Task: estimate the ML-r2SCAN shifted to the HSE06 gap result for Ca2InS6Ta (space group #12).
Answer: Δn(λ → ∞) 0.110

Task: estimate the ML-r²SCAN result for Ag3Yb5 (space group #140).
Answer: density ρ 9.2 g/cm3

Task: estimate the ML-r²SCAN result for Al23CrNb36 (space group #25).
Answer: energy of the lowest non-ferromagnetic order relative to the ferromagnetic state -6 meV per magnetic atom

Task: estimate the ML-r²SCAN result for As2PZr3 (space group #71).
Answer: Young's modulus 177 GPa